ML estimates:

With ML-r2SCAN+rVV10 with HSE06 band edges, we obtain for Pbcm PbO(100) on Fm-3m BaSe(100) an Ev(PbO) - Ev(BaSe) of -0.57 eV. With ML-r2SCAN+rVV10 with HSE06 band edges, we obtain for the HgF2(100) (Fm-3m)/BaAu2P4(001) (Fddd) heterojunction an Ev(HgF2) - Ev(BaAu2P4) of -2.29 eV. With ML-r2SCAN+rVV10 with HSE06 band edges, we obtain for the ScAlO3(001) (Pnma)/TlInS2(0001) (P6_3/mmc) heterojunction an Ev(ScAlO3) - Ev(TlInS2) of -3.07 eV. With ML-r2SCAN+rVV10 with HSE06 band edges, we obtain for the GaSb(110) (F-43m)/AlInP2(112) (P-4m2) [zincblende (110)] heterojunction an Ev(GaSb) - Ev(AlInP2) of 1.09 eV. With ML-r2SCAN+rVV10 with HSE06 band edges, we obtain for the MgSe(100) (Fm-3m)/ZnS(10-10) (P6_3mc) [4H polytype] heterojunction an Ev(MgSe) - Ev(ZnS) of 0.43 eV. With ML-r2SCAN+rVV10 with HSE06 band edges, we obtain for the SrHfO3(010) (Pnma)/Ba3In2O6(001) (I4/mmm) heterojunction an Ev(SrHfO3) - Ev(Ba3In2O6) of -0.66 eV. Calculations on the BiScO3(010) (Cc)/ZnTe(110) (F-43m) heterojunction with ML-r2SCAN+rVV10 with HSE06 band edges yield an Ev(BiScO3) - Ev(ZnTe) of -2.22 eV. Calculations on the Cs2PtCl6(111) (Fm-3m)/Sr2Si(100) (Pnma) heterojunction with ML-r2SCAN+rVV10 with HSE06 band edges yield an Ev(Cs2PtCl6) - Ev(Sr2Si) of -2.21 eV. With ML-r2SCAN+rVV10 with HSE06 band edges, we obtain for the PdF4(100) (Fdd2)/RbTbSe2(0001) (R-3m) heterojunction (remark: 4f levels left out) an Ev(PdF4) - Ev(RbTbSe2) of -1.90 eV. With ML-r2SCAN+rVV10 with HSE06 band edges, we obtain for the MgCN2(11-20) (R-3m)/NaYS2(0001) (R-3m) heterojunction, fit 2 an Ev(MgCN2) - Ev(NaYS2) of -0.75 eV. Calculations on R-3c MgCO3(10-14) on Fd-3m Ge(110) with ML-r2SCAN+rVV10 with HSE06 band edges yield an Ev(MgCO3) - Ev(Ge) of -4.61 eV. Calculations on the CaO(100) (Fm-3m)/InSe(0001) (P6_3/mmc) heterojunction with ML-r2SCAN+rVV10 with HSE06 band edges yield an Ev(CaO) - Ev(InSe) of 0.25 eV.